We used a machine-learned model to estimate what the named method would give for every value below; these are not calculations or measurements. Some random noise has been added.

For reference, the surrogate r²SCAN+rVV10 relaxed separation work (lower of the values for leaving the impurity on the film or on the substrate) for Ti-terminated Ti2AlC (0001) coated with Zn (0001), with 0.56 ML of H at the boundary (remark: this method has passed no lab check, and failed one on pairs that react) is 1.5 J/m².
For a layer of Ag (001) on a substrate of V-terminated SrVO3 (001) with S impurities at 9.6e14 cm⁻² sandwiched between them (remark: this method has passed no lab check, and failed one on pairs that react), the interfacial work of separation (both surfaces relaxed, impurity retained by the one that binds it more strongly) expected from surrogate r²SCAN+rVV10 is about 1.04 J/m².
Result for the Ag (111)-on-Mo-terminated Mo3Si (001) interface carrying Mg at a coverage of 0.55 ML (remark: this method has passed no lab check, and failed one on pairs that react), surrogate r²SCAN+rVV10 level, work of separation: 2.1 J/m².
The surrogate r2SCAN meta-GGA data give the separation energy per unit area (after relaxation, impurity kept on the side that minimizes the energy) for Ni (001) on polar orthorhombic hafnia-type ZrO2 (100) with 11.7 N atoms per square nanometre trapped beneath the film (remark: not checked against measurements) as 0.1 J/m².
The short answer is that the surrogate r2SCAN meta-GGA relaxed separation work (lower of the values for leaving the impurity on the film or on the substrate) for the W (110)/IrO2 (100) boundary decorated with 0.83 ML of O (remark: not checked against measurements) is 0.62 J/m².
